Surrogate-model predictions

MgAs4 (100)/La2Si2O7 (001) junction / ML-r2SCAN+rVV10 / interface separation energy 1.19 J m⁻²
PtSn2 (111)/Sb2Te2Se (0001) junction / ML-r2SCAN+rVV10 (remark: this method failed a lab check: work of separation) / interface separation energy 0.37 J m⁻²
Os (0001) in contact with monazite-structured LaPO4 (001) / ML-r2SCAN+rVV10 (remark: this method failed a lab check: a work of adhesion's change between two substrates) / work of interfacial separation per unit area 1.01 J m⁻²
Pm-3m LaPb3(110) on Fm-3m NaCl(100) / ML-r2SCAN+rVV10 (remark: this method failed a lab check: work of separation) / interface separation energy 0.35 J m⁻²
Ba (110) in contact with Sr-terminated orthorhombic perovskite-structured SrZrO3 (010) / ML-r2SCAN+rVV10 (remark: this method failed a lab check: a work of adhesion's change between two substrates) / work of interfacial separation per unit area 0.82 J m⁻²
ZrTe5 (010)/CoGa (110) junction / ML-r2SCAN+rVV10 / interface separation energy 0.92 J m⁻²
P63/mmc NiSb(0001) on Cccm SrGa2Te4(110) / ML-r2SCAN+rVV10 (remark: this method failed a lab check: work of separation) / interface separation energy 1.82 J m⁻²
NiAs (10-10)/hexagonal NbN (10-12) junction / ML-r2SCAN+rVV10 / interface separation energy 3.3 J m⁻²
MoP (10-11)/Ti2AlN (0001) junction / ML-r2SCAN+rVV10 / interface separation energy 4.87 J m⁻²
TbHg (100)/PdCoO2 (0001) junction / ML-r2SCAN+rVV10 / interface separation energy 5.34 J m⁻²
NbAs (103)/Ca3BN3 (110) junction / ML-r2SCAN+rVV10 (remark: this method failed a lab check: work of separation) / interface separation energy 1.08 J m⁻²
RhSi (110)/ZrSe3 (001) junction / ML-r2SCAN+rVV10 (remark: this method failed a lab check: work of separation) / interface separation energy 0.85 J m⁻²
Nb4O5 (100)/Mo5Si3 (110) junction / ML-r2SCAN+rVV10 / interface separation energy 3.71 J m⁻²
LaPd3 (111)/Rb2TeCl6 (111) junction / ML-r2SCAN+rVV10 (remark: this method failed a lab check: work of separation) / interface separation energy 1.13 J m⁻²
Fm-3m Mg2Si(111) on R-3 NiTiO3(0001) / ML-r2SCAN+rVV10 / interface separation energy 2.12 J m⁻²
InS (100)/RuSi (110) junction / ML-r2SCAN+rVV10 / interface separation energy 1.28 J m⁻²
LaSn3 (100)/CoPt (001) junction / ML-r2SCAN+rVV10 / interface separation energy 3.24 J m⁻²
Sn(100) on V2C(111) (ζ-Fe2N structure) / ML-r2SCAN+rVV10 (remark: this method has passed no lab check, and failed one on pairs that react) / work of interfacial separation per unit area 2.48 J m⁻²
TaON (100)/IrF3 (01-12) junction / ML-r2SCAN+rVV10 / interface separation energy 2.14 J m⁻²
I4/mmm CaO2(001) on P4/nmm SnO(001) / ML-r2SCAN+rVV10 / interface separation energy 0.77 J m⁻²
Ti5Se4 (110)/Cu3Sn (001) junction / ML-r2SCAN+rVV10 / interface separation energy 1.05 J m⁻²
Bi2Se3 (0001)/K2HgO2 (110) junction / ML-r2SCAN+rVV10 / interface separation energy 0.28 J m⁻²
Na (100)/TcP3 (100) junction / ML-r2SCAN+rVV10 (remark: this method failed a lab check: work of separation) / interface separation energy 1.12 J m⁻²
InGaSb2 (100) [zincblende (110)]/Ca4As2O (001) junction / ML-r2SCAN+rVV10 / interface separation energy 0.59 J m⁻²
TbZn (111)/Ba5Ta4O15 (0001) junction / ML-r2SCAN+rVV10 (remark: this method failed a lab check: work of separation) / interface separation energy 1.76 J m⁻²
ScSb (100)/hexagonal NbN (10-10) junction / ML-r2SCAN+rVV10 / interface separation energy 1.28 J m⁻²
Th2N2Te (101)/tetragonal PbTiO3 (100) junction / ML-r2SCAN+rVV10 / interface separation energy 2.01 J m⁻²
AlB2 (10-11)/BaHfN2 (001) junction / ML-r2SCAN+rVV10 (remark: this method failed a lab check: work of separation) / interface separation energy 0.84 J m⁻²
Cu3VSe4 (110)/orthorhombic perovskite BaTiO3 (010) junction / ML-r2SCAN+rVV10 / interface separation energy 0.82 J m⁻²
NbGe2 (10-11)/YTaO4 (001) junction / ML-r2SCAN+rVV10 (remark: this method failed a lab check: work of separation) / interface separation energy 1.14 J m⁻²
Mg (0001) in contact with MnP-structured NiSi (210) / ML-r2SCAN+rVV10 (remark: this method has passed no lab check, and failed one on pairs that react) / work of interfacial separation per unit area 2.2 J m⁻²
V3Ge (100)/LiC (101) junction / ML-r2SCAN+rVV10 (remark: this method failed a lab check: work of separation) / interface separation energy 1.69 J m⁻²